{"formula": "HfPd₂Al₅", "sg": "#139", "case": "(112) slab", "xc": "ML-r2SCAN", "surface energy [J/m²]": 1.7}
{"formula": "Cs₃PaSe₄", "sg": "#65", "case": "(110) slab", "xc": "ML-r²SCAN+rVV10", "surface energy [J/m²]": 0.3}
{"formula": "BaInBS4", "sg": "R3c", "case": "B vacancy, in the growth that favours it most", "xc": "ML-r²SCAN with HSE06 band edges", "remark": "further charges may be stable", "defect formation energy at mid-gap [eV]": 1.4}
{"formula": "La₂NiAg", "sg": "#123", "case": "neutral missing Ni atom, under nickel-rich conditions", "xc": "ML-r2SCAN", "formation energy [eV]": 0.6}